Values estimated by a neural network for real and hypothetical materials

Calculations on the (100) surface of BaCuSF in P4/nmm (from the bulk band edges) with ML-r²SCAN yield an IP of 3.14 eV.

Calculations on the (20-1) surface of Sc2Ti2O7 in C2/m (from the bulk band edges) with ML-r²SCAN yield an IP of 7.80 eV.

Calculations on ZrCd<sub>2</sub>Te<sub>4</sub>(111) surface in Pbam (from the bulk band edges) with ML-HSE06 yield an IP of 5.15 eV.

Calculations on Ti<sub>3</sub>SiO<sub>8</sub>(100) surface in P-43m (from the bulk band edges) with ML-HSE06 yield an IP of 8.71 eV.

Calculations on the (20-1) surface of Sr6Al14Ga2P3Br3N16 in C2/m (from the bulk band edges) with ML-HSE06 yield an IP of 5.05 eV.

Calculations on Ba<sub>2</sub>S<sub>3</sub>(001) surface in C2/c (from the bulk band edges) with ML-HSE06 yield an IP of 4.63 eV.

Calculations on MoSc<sub>2</sub>N<sub>4</sub>(011) surface in Imma (from the bulk band edges) with ML-r²SCAN yield an IP of 4.30 eV.

With ML-HSE06, we obtain for Zr<sub>3</sub>Cd<sub>2</sub>O<sub>8</sub>(111) surface in C2/m (from the bulk band edges) an IP of 7.63 eV.